Approximate values from a learned model for materials that may not exist (not first-principles results):

Crystal	Space group	Method	Remark	Predicted band gap [eV]
NaLiTa2O6	P-31m	ML-optB86b-vdW	-	4.12
Tb2OS2	P21/c	ML-DFT (r2SCAN)	4f levels left out	2.93